Surrogate-model predictions

| Compound | Space group | System | Functional | Result |
|---|---|---|---|---|
| monoclinic hafnium oxide | P2₁/c, monoclinic | Lu_Hf–Ag_Hf | ML-predicted HSE06 | complex binding energy for Ag_Hf′ + Lu_Hf′ ⇌ (Ag_Hf–Lu_Hf)′′ (positive means attraction) 0.14 eV |
| 3C-SiC | F-43m | P on C's site next to interstitial Cl | ML-HSE06 | complex binding energy for Fermi level in the middle of the gap (positive means attraction) -0.51 eV |
| alpha-alumina | - | Cᵢ–O_Al | surrogate HSE06 | complex binding energy for neutral defects (positive means attraction) 4.97 eV |